Learned estimates of DFT results (not simulated directly)

[ML-r2SCAN+rVV10] a-Sn-Al-In-Si-O (cation ratio Sn:Al:In:Si = 83:8:6:3) (remark: a learned potential made the glass): formation energy = -1.87 eV/atom